Formula	Symmetry	Functional	Result
Zr5Sb	C2/m	ML-r2SCAN	E_coh with spin-orbit coupling 5.35 eV/atom
Lu2Au5Bi3	Pmm2	ML-r2SCAN+rVV10	product of resistivity and electron mean free path along the most favourable axis 18.4 ×10⁻¹⁶ Ω m²
PdCo47Ga16	Fmm2	ML-r2SCAN	energy by which FM order is favored over the best competing order 35 meV per magnetic atom
C₃H₃KF₂O₃S	P2₁/c	ML-r2SCAN+rVV10	atomisation energy per atom 4.42 eV/atom